According to ML-r²SCAN+rVV10, BeSnBi2 (I4/mmm) has a shear modulus of 16.3 GPa.
At the ML-r²SCAN+rVV10 level, the (010) facet of Ba<sub>2</sub>Ta<sub>2</sub>O<sub>7</sub> (barium tantalum oxide) (C2/c) shows an ionization potential of 6.51 eV.
At the ML-r²SCAN level, amorphous Ir42Pb41Hf17 oxide (remark: a learned potential made the glass) shows a static dielectric constant of 18.9.
At the ML-r²SCAN+U level, Mg<sub>2</sub>Cr<sub>2</sub>Ga<sub>4</sub>S<sub>2</sub>O<sub>17</sub> (P2/m) (remark: without LO-TO splitting) shows a top optical phonon of 1124 cm⁻¹.
According to ML-r²SCAN, Ba<sub>12</sub>Cu<sub>2</sub>Si<sub>4</sub>Sn (Im-3) has a bulk modulus of 20.9 GPa.
At the ML-r²SCAN level, the Sc_Te + Te_Sc antisite pair in scandium tellurate (P321) (charge: 0) shows an energy to exchange two nearby atoms of 3.05 eV.
At the ML-r²SCAN level, titanium nitride/indium phosphide (100) shows an interface energy of 1.57 J/m².
At the ML-r²SCAN+rVV10 level, Se<sub>0.4</sub>S<sub>0.31</sub>Ta<sub>0.29</sub> glass (remark: a learned potential made the glass) shows a density of 6.44 g/cm³.
According to ML-r²SCAN+rVV10, Te<sub>0.48</sub>Ge<sub>0.33</sub>As<sub>0.11</sub>Sb<sub>0.08</sub> glass (remark: a learned potential made the glass) has a Young's modulus of 26.0 GPa.
At the ML-HSE06 level, the (100) facet of NaCoGa<sub>4</sub>O<sub>8</sub> (sodium cobalt gallium oxide) (C2/m) (from the bulk band edges) shows an ionization potential of 7.23 eV.
According to ML-r²SCAN with HSE06 band edges, a missing silver atom (v<sub>Ag</sub>) in AgMg<sub>2</sub>GaTe<sub>4</sub> (silver magnesium gallium telluride) (I-4) (remark: further charges may be stable) has a transition level above valence band (0/-1) of 0.16 eV.
At the ML-r²SCAN with HSE06 band edges level, Pr on Li's site in LiSi2N3 (Cmc21) (remark: further charges may be stable; 4f levels left out) shows a transition level above valence band (+1/0) of 4.74 eV.
At the ML-r²SCAN with HSE06 band edges level, a missing antimony atom (v<sub>Sb</sub>) in Fr<sub>6</sub>AlSb<sub>3</sub> (francium aluminum antimonide) (P2<sub>1</sub>/m) (remark: further charges may be stable) shows a transition level above valence band (+1/0) of 0.87 eV.
At the ML-r²SCAN level, Ni<sub>3</sub>Sn<sub>4</sub>/c-BN(001) shows an interface energy of 4.77 J/m².
At the ML model of a dielectric-dependent hybrid+SOC level, NaTaO3/SrHf0.25Ge0.75O3 on Ba0.5Ca0.5TiO3(001) (remark: this method failed a lab check) shows a hole barrier from the first layer into the second of -0.28 eV.
At the ML-r²SCAN level, the Mo-Pd-Au compound MoPd<sub>2</sub>Au (P4/mmm) shows a bulk modulus of 198 GPa.